Crystal, Symmetry, Case, Theory, Frequency at which the normalised accumulated lattice thermal conductivity reaches 50% [cm-1]
Bi4InY3O12, "P2_1/c, #14", 300 K, ML-r²SCAN, 41
ErI3O9, "P2_1/c, #14", 300 K, ML-r²SCAN, 35
ZnMg2TeO6, "R3, #146", 300 K, ML-r²SCAN, 69
Ba4ZnGa2S6F4, Cmce, at 300 K, ML-r²SCAN, 35
RuMgF6, "P-31c, #163", 300 K, ML-r²SCAN, 62
Fe8MnCd3O16, "P-4m2, #115", 300 K, ML-r2SCAN+U, 55
Si2ON2, Cmc21, at 300 K, ML-r²SCAN, 121
Zn2HgSi3As6, "Pna2_1, #33", 300 K, ML-r²SCAN, 31